A fitted model's guesses for possibly hypothetical materials:

At the ML-r2SCAN+rVV10 level, C12H12Br2GaN in P21 shows a formation energy of -0.11 eV/atom.
According to ML-HSE06 + SOC, the junction between AlAsP (P content 68.75%) and GaP on GaAs(110) (remark: this method failed a lab check) has a hole barrier from the first layer into the second of -0.46 eV.